According to ML-r2SCAN+rVV10, hafnium aluminum zirconium tantalum oxide glass (Al/(Hf+Al+Zr+Ta) = 0.27, Zr/(Hf+Al+Zr+Ta) = 0.21, Ta/(Hf+Al+Zr+Ta) = 0.16) (remark: a learned potential made the glass) has a volumetric mass density of 7.04 g/cm3.

According to ML-r²SCAN, NaLiSe [P4/nmm, No. 129] has a shear modulus G of 22.2 GPa.

According to ML-r²SCAN, IrTl on top of amorphous ZrO2 (remark: a learned potential made the glass) has an unrelaxed W_sep of 0.32 J/m2.

According to ML-r2SCAN+rVV10, a bilayer of HfGeTe4 (remark: this method failed a lab check) has a work of adhesion of 0.345 J/m2.

According to ML-r²SCAN, Ta2Nb10V28Ga21 [P4mm, No. 99] has a shear modulus G of 82 GPa.

At the ML-r2SCAN+rVV10 level, amorphous Si49Pd22Na15Ba14 oxide (remark: a learned potential made the glass) shows a formation energy E_f of -2.56 eV/atom.

At the ML-r2SCAN+rVV10 with HSE06 band edges level, the rhombohedral GeTe(11-20)/orthorhombic LaYO3(100) heterojunction shows a valence-band offset (film minus the substrate) of 3.38 eV.

According to ML-r²SCAN, indium tungsten germanium oxide glass (In0.83W0.09Ge0.08O1.675) (remark: a learned potential made the glass) has a static relative permittivity of 16.4.

According to ML-r²SCAN, TiRu on an In2AsP(001) substrate has an energy per unit interface area of 0.68 J/m2.

At the ML-r²SCAN level, Pd on Ga2AsSb(001) shows an energy per unit interface area of -1.91 J/m2.

According to ML-r2SCAN with HSE06 band edges, O vacancy in SrBi2B4O10 [P21/c] (in the growth that favours it most) (remark: further charges may be stable) has a ΔHf (EF = E_VBM + Eg/2) of 1.63 eV.

According to ML-RPBE, the (10-10) surface of La3Pd2Ag3 [P-62m] has an adsorption energy of atomic oxygen at the GGA-RPBE level of -2.38 eV.

According to ML-r2SCAN+rVV10, Ca4AsBr5 [C2/m, No. 12] has a hole effective mass mh* of 0.89 mₑ.

According to ML-r2SCAN+rVV10 with HSE06 band edges, cubic LaNi2(111)/NaCl-type NaI(110), fit 4 (remark: this method failed a lab check) has a Schottky barrier height for electrons of 0.93 eV.

At the ML-r²SCAN level, the (100) surface of NaPb2BrO6 [P21/c] (from the bulk band edges) shows a valence band maximum below the vacuum level of 5.40 eV.

At the ML-r²SCAN level, KAgS2 [Cmcm] shows a bulk modulus of 20.9 GPa.

At the ML model of a learned potential level, amorphous Ga22Ge19Se26O33 shows a volumetric mass density of 4.26 g/cm3.

According to ML-r²SCAN, Sr7Sn(BO3)6 [R-3] has a hole effective mass mh* of 16.0 mₑ.

At the ML-HSE06 level, KTlIn2S4 [P4/mcc, No. 124] shows an estimated VBM–CBM gap of 2.50 eV.

According to ML-r²SCAN, HfZr4Ge5 [I4/mmm, No. 139] has an electrical resistivity at 300 K of 32.5 micro-ohm cm.

At the ML-r²SCAN level, KHg(HF2)F4 [P-1] shows a hole effective mass mh* of 7.9 mₑ.

At the ML-r2SCAN+rVV10 level, RaZnTe2 [I4/mcm, No. 140] shows a bulk modulus of 33.3 GPa.

At the ML-HSEsol level, U3WSe4O16 [Pnma, No. 62] shows an estimated VBM–CBM gap of 2.33 eV.

At the ML-r2SCAN+rVV10 with HSE06 band edges level, Fm-3m Li2S(110) on Fd-3m ZnGa2O4(100), fit 2 shows a valence-band offset (film minus the substrate) of 1.89 eV.